1. indium aluminum phosphide (In₂AlP₃) (I4̄m2), at 300 K: ML-r2SCAN isotopically pure lattice thermal conductivity 35 W/m·K
2. uranium titanium carbide (U₂TiC₂) (C2/m): ML-r2SCAN bulk elastic modulus 139 GPa
3. Ge (100) deposited on SiGe (110): ML-r²SCAN+rVV10 with HSE06 band edges valence band step from SiGe to Ge 0.3 eV
4. KZn₇Si₁₄Ru₂₁C₄ (I4mm): ML-r²SCAN+rVV10 ΔEf -0.4 eV atom⁻¹
5. 1L-ZrS₂ on a Co (0001) electrode: ML-r²SCAN+rVV10 rigid work of separation 1.4 J/m2
6. barium copper nickel oxide (BaCu₄Ni₃O₈) (R3̄m), neutral Cu-site vacancy, Cu-rich: ML-r²SCAN+U formation enthalpy 1.5 eV
7. aluminum arsenide (AlAs) (F4̄3m), Sb incorporated on the Al sublattice: ML-r²SCAN with HSE06 band edges (remark: further charges may be stable) ε(−/0) − Ev 2.1 eV
8. a-Si₀.₇₂Te₀.₂₈O₂: ML-r²SCAN+rVV10 (remark: a learned potential made the glass) energy of formation from the elements -2.4 eV atom⁻¹
9. copper chromium molybdenum oxide (Cu₂CrMoO₈) (P1): ML-r2SCAN G-modulus 32 GPa
10. C₃H₃NOS₂ (P2₁/c): ML-r²SCAN+rVV10 predicted bandgap energy 2.7 eV
11. V₂AlC (0001)/NaCl (100) contact, lattice match 2: ML-r²SCAN+rVV10 with HSE06 band edges (remark: this method failed a lab check) ΦBn 1.2 eV
12. hafnium vanadium selenide (Hf₃VSe₆) (P6̄m2): ML-r2SCAN plasma frequency 2.0 eV